Machine-learning estimates, not calculations

surrogate r2SCAN+rVV10 run on Fd-3m YPt2(110) on Fm-3m Th(111) finished: interface separation energy = 3.62 J/m^2
surrogate r2SCAN+rVV10 run on Pm-3n W(111) on Pm-3m LuMg(100) finished: interface separation energy = 4.25 J/m^2
surrogate r2SCAN+rVV10 run on HfGe₂(021) on a Pd(111) substrate finished: interface separation energy = 3.52 J/m^2
surrogate r2SCAN+rVV10 run on NbRu(101) on a ZnSnSb₂(110) substrate (remark: this method failed a lab check: work of separation) finished: interface separation energy = 2.36 J/m^2
surrogate r2SCAN+rVV10 run on PtTe₂(0001) on a Nb₃B₂(111) substrate finished: interface separation energy = 2.13 J/m^2
surrogate r2SCAN+rVV10 run on R-3m Bi(01-12) on Pm-3m LaMg(110) finished: interface separation energy = 1.74 J/m^2
surrogate r2SCAN+rVV10 run on P-6m2 MoC(11-20) on Fm-3m ThN(100) finished: interface separation energy = 2.68 J/m^2
surrogate r2SCAN+rVV10 run on ZrNi₃(10-10) on a hexagonal MoS₂(0001) substrate (remark: this method failed a lab check: work of separation) finished: interface separation energy = 1.67 J/m^2
surrogate r2SCAN+rVV10 run on SrSn(010) on a Sb₂Te(0001) substrate finished: interface separation energy = 0.78 J/m^2
surrogate r2SCAN+rVV10 run on TiRe(110) on a KLaTe₂(0001) substrate (remark: this method failed a lab check: work of separation) finished: interface separation energy = 0.4 J/m^2
surrogate r2SCAN+rVV10 run on BaNb₄O₆(100) on an AcOCl(001) substrate (remark: this method failed a lab check: work of separation) finished: interface separation energy = 0.72 J/m^2
surrogate r2SCAN+rVV10 run on ScB₁₂(110) on a CaPtO₃(110) substrate (remark: this method failed a lab check: work of separation) finished: interface separation energy = 4.79 J/m^2